formula; symmetry; theory; r²SCAN adsorption energy of O [eV]
orthorhombic intermetallic ScTiPd4(010) slab; Cmcm; ML-DFT-r2SCAN; -1.1